Estimated by a model fitted to DFT

According to estimated HSE06, a complex of Zn substituting for Ga and interstitial Cr in β-Ga2O3 has a binding energy when E_F lies at mid-gap of 1.27 eV.

At the estimated HSE06 level, the V_O defect with La occupying one Ge site as its nearest neighbour in rutile GeO2 shows a binding energy of the complex formed via La_Ge(-1) + v_O(0) → La_Ge–v_O(-1) of 1.08 eV.

According to surrogate HSE06, a complex of In replacing a Ga atom and P replacing a Ga atom in zinc-blende GaP has a binding energy (positive if they attract) (In_Ga(0) + P_Ga(0) → In_Ga–P_Ga(0)) of 0.16 eV.

At the surrogate HSE06 level, the H interstitial as a nearest neighbour of an extra Na atom between lattice sites in SiGe, ordered as zinc blende (the real alloy is random) shows an energy lowering upon pairing, H_i(+1) + Na_i(+1) → H_i–Na_i(+2) of -0.2 eV.

According to ML-HSE06, one P atom in place of a host B atom as a nearest neighbour of C occupying one As site in zinc-blende BAs has an energy lowering upon pairing, C_As(-1) + P_B(0) → C_As–P_B(-1) of 0.92 eV.

At the ML-predicted HSE06 level, Sc on Mo's site next to interstitial Be in bulk 2H-MoS2 shows a pair binding energy for a Fermi level at mid-gap of 2.11 eV.

According to surrogate HSE06, a vacancy on the O site beside substitutional Sr on the Cu sublattice in Cu2O (Pn-3m) has an energy released by the reaction Sr_Cu(+1) + v_O(0) → Sr_Cu–v_O(+1) of 0.3 eV.

According to ML-predicted HSE06, Ta on Ti's site next to interstitial Li in rutile TiO2 (P42/mnm) has a binding energy with the Fermi level at mid-gap of -0.06 eV.